Estimated by a model fitted to DFT

{"formula": "Fm-3m VN(100) on Pbcn AlTaO4(010)", "xc": "ML-predicted r2SCAN+rVV10", "remark": "this method failed a lab check: work of separation", "work of separation (WoS) [J m-2]": 1.15}